{"compound": "Im-3m Fe(110) on Immm K2PtS2(001)", "method": "ML-r2SCAN+rVV10 with HSE06 band edges", "remark": "this method failed a lab check", "electron Schottky barrier [eV]": 1.83}
{"compound": "Fm-3m Ag(100) on F-43m ErAuSn(110)", "method": "ML-r2SCAN+rVV10 with HSE06 band edges", "remark": "this method failed a lab check; 4f levels left out", "electron Schottky barrier [eV]": 0.16}
{"compound": "Fd-3m HfW2(110) on P2/c GdTaO4(010)", "method": "ML-r2SCAN+rVV10 with HSE06 band edges", "remark": "this method failed a lab check; 4f levels left out", "electron Schottky barrier [eV]": 1.02}
{"compound": "Fm-3m Co2MnSn(100) on P-4m2 AlInP2(001) [zincblende (100)]", "method": "ML-r2SCAN+rVV10 with HSE06 band edges", "remark": "this method failed a lab check", "electron Schottky barrier [eV]": 1.06}
{"compound": "Pm-3m MgPd(110) on Pmc21 AlInN2(100) [wurtzite (11-20)]", "method": "ML-r2SCAN+rVV10 with HSE06 band edges", "remark": "this method failed a lab check", "electron Schottky barrier [eV]": 0.85}
{"compound": "I4/mcm Ni2B(101) on Pnma PbBi2S4(100)", "method": "ML-r2SCAN+rVV10 with HSE06 band edges", "remark": "this method failed a lab check", "electron Schottky barrier [eV]": 0.03}
{"compound": "Pm-3m MgPd(110) on Fm-3m CaO(100)", "method": "ML-r2SCAN+rVV10 with HSE06 band edges", "remark": "this method failed a lab check", "electron Schottky barrier [eV]": 2.19}
{"compound": "Pa-3 CoS2(100) on Fm-3m PbS(100)", "method": "ML-r2SCAN+rVV10 with HSE06 band edges", "remark": "this method failed a lab check", "electron Schottky barrier [eV]": 0.21}
{"compound": "R3m NiS(10-11) on R-3c LaAlO3(0001), fit 3", "method": "ML-r2SCAN+rVV10 with HSE06 band edges", "remark": "this method failed a lab check", "electron Schottky barrier [eV]": 1.99}
{"compound": "P42/mnm Ti2N(111) on P63/mmc InGaO3(0001)", "method": "ML-r2SCAN+rVV10 with HSE06 band edges", "remark": "this method failed a lab check", "electron Schottky barrier [eV]": -0.36}
{"compound": "Fm-3m ZrN(100) on R-3m RbDyS2(10-14)", "method": "ML-r2SCAN+rVV10 with HSE06 band edges", "remark": "this method failed a lab check; 4f levels left out", "electron Schottky barrier [eV]": 0.23}
{"compound": "Fm-3m LaSb(100) on Fm-3m HoN(100)", "method": "ML-r2SCAN+rVV10 with HSE06 band edges", "remark": "this method failed a lab check; 4f levels left out", "electron Schottky barrier [eV]": 0.09}